Surrogate-model predictions

I4/mcm Ta2Si(112) on Fd-3m Pd13Te3(111) by estimated r2SCAN+rVV10 -> work of separation W_sep 4.76 J/m²
cubic Li2Se (110) on top of tetragonal HfO2 (001) by estimated r2SCAN+rVV10 -> work of separation W_sep 0.78 J/m²
hexagonal NbN (10-10) on top of trigonal SrZn2As2 (10-11) by estimated r2SCAN+rVV10 (remark: this method failed a lab check: work of separation) -> work of separation W_sep 0.79 J/m²
cubic ErAuSn (110) on top of tetragonal CuInSe2 (110) by estimated r2SCAN+rVV10 -> work of separation W_sep 1.48 J/m²
P63/mmc Ti(10-11) on P4/nmm CaHI(001) by estimated r2SCAN+rVV10 (remark: this method failed a lab check: work of separation) -> work of separation W_sep 0.58 J/m²
cubic Al (100) on top of orthorhombic BaPd (010) by estimated r2SCAN+rVV10 -> work of separation W_sep 1.29 J/m²
tetragonal Ta2Si (101) on top of orthorhombic ZnSb (010) by estimated r2SCAN+rVV10 (remark: this method failed a lab check: work of separation) -> work of separation W_sep 2.41 J/m²
trigonal Ta2C (10-10) on top of tetragonal GeO2 (100) by estimated r2SCAN+rVV10 (remark: this method failed a lab check: work of separation) -> work of separation W_sep 4.65 J/m²
Pm-3m CoAl(110) on R-3 CaSnF6(01-12) by estimated r2SCAN+rVV10 (remark: this method failed a lab check: work of separation) -> work of separation W_sep 0.55 J/m²
orthorhombic ScSi (111) on top of cubic Mo3Si (110) by estimated r2SCAN+rVV10 -> work of separation W_sep 3.42 J/m²
hexagonal ScB2 (10-11) on top of cubic MgSe2 (110) by estimated r2SCAN+rVV10 (remark: this method failed a lab check: work of separation) -> work of separation W_sep 1.99 J/m²
cubic SrF2 (110) on top of cubic PtP2 (110) by estimated r2SCAN+rVV10 -> work of separation W_sep 0.53 J/m²
Pm-3m NbIr3(110) on P63/mmc CuScO2(11-22) by estimated r2SCAN+rVV10 (remark: this method failed a lab check: work of separation) -> work of separation W_sep 2.74 J/m²
orthorhombic PtGe2 (110) on top of cubic TmAu (110) by estimated r2SCAN+rVV10 -> work of separation W_sep 2.44 J/m²
Pbcn W2C(010) on Pnma CoB(001) by estimated r2SCAN+rVV10 -> work of separation W_sep 5.1 J/m²
cubic Li3Sb (100) on top of tetragonal Na4OI2 (001) by estimated r2SCAN+rVV10 -> work of separation W_sep 0.47 J/m²